Sr2Mg7Cl18 in P-1, at 300 K
functional: ML-r2SCAN meta-GGA
κ_ph: 1.0 W/m-K

strontium gallium silicide (Sr₄GaSi₃) in P31m
functional: ML-r2SCAN meta-GGA
average volume per atom: 29 Å3/atom

Rb₂GeP₂ in Ibam, Zn incorporated on the Rb sublattice
functional: ML-r2SCAN+rVV10, against HSE06's band edges
distance of the deepest charge transition level from the closer band edge: 0.8 eV

Hf-W-Zn compound Hf₄WZn₃ in P4/mmm
functional: ML-r2SCAN meta-GGA
hyperbolic window width: 0.00 eV

rubidium tin sulfide (Rb₄SnS₄) in P4₂/nmc
functional: ML-r2SCAN+rVV10 shifted to the HSE06 gap
refractive index n_c at 589 nm: 2.0

BaSmCuO₂(BO₃) in P4bm, 300 K
functional: ML-r2SCAN meta-GGA
median heat-carrier lifetime: 7 ps

tin sesquioxide (001) in Pnma
functional: ML-r2SCAN+rVV10
estimated energy gap at the surface: 1.4 eV

Ba₂Ge₃InSn₄ in P-4m2
functional: ML-r2SCAN meta-GGA
α_s (opaque sample): 38 %

tin magnesium sulfide (SnMg₃S₄) in Pm
functional: ML-r2SCAN+rVV10 and r2SCAN
Fröhlich α (holes): 2.0

rhombohedral Ti₂O₃ (01-12)/SiC (110) (F-43m) stack
functional: ML-r2SCAN+rVV10 with HSE06 band edges
remark: this method failed a lab check
p-type Schottky barrier height: 1.6 eV

Cu₂HgSiSeS₃ in Cm, 300 K
functional: ML-r2SCAN meta-GGA
isochoric heat capacity per unit volume: 1.9 MJ/(m³ K)

IrCo2 in I4/mmm
functional: ML-r2SCAN+D3
μ_0M: 1.49 T